ZnAu₂Y₆ (Immm) was studied in ML-r2SCAN, where its shear modulus equals 24.4 GPa.
Within ML-r2SCAN, CaAu10Zn2 (Fmmm) is found to have a shear modulus of 19.9 GPa.